Compound & Space group & Theory & Electron effective mass [m_e] \\
\hline
RbHf2Br9 & P2/c & ML-r2SCAN+rVV10 & 3.2 \\
monoclinic K3InAs2 & C2/c, #15 & ML-r2SCAN+rVV10 & 0.171 \\
monoclinic NpSn2F8 & C2/m, #12 & ML-r2SCAN+rVV10 & 30 \\
Mg3MnCl8 & R-3m & ML-r2SCAN+rVV10 & 3.2 \\
orthorhombic Cd2ZnS3 & Imm2, #44 & ML-r2SCAN+rVV10 & 0.172 \\
LaLuO3 & C2/c & ML-r²SCAN & 1.56 \\
hexagonal CaY4Pt3O13 & P63, #173 & ML-r²SCAN & 3.1 \\
ScSiS3 & P42/mnm & ML-r2SCAN+rVV10, without spin-orbit coupling, over all directions & 1.15 \\
RbKCdH4 & I4mm & ML-r2SCAN+rVV10 & 0.58 \\
Tl9SmSe6 & I4/m & ML-r2SCAN+rVV10 & 0.269 \\
orthorhombic Bi2ZrSe5 & Cmcm, #63 & ML-r2SCAN+rVV10 & 0.44 \\
triclinic CoHf3Ti3TaO16 & P1, #1 & ML-r2SCAN+rVV10 & 10.3 \\
C15H15Br2Ti2N3O3 & P-1 & ML-r2SCAN+rVV10 & 14.8 \\
monoclinic BaCaGa2H10 & P21/c, #14 & ML-r²SCAN & 0.95 \\
trigonal BaCo2F6 & P-31m, #162 & ML-r2SCAN+U & 23.4 \\
trigonal TlScVCl6 & P312, #149 & ML-r2SCAN+U+rVV10 & 6.6 \\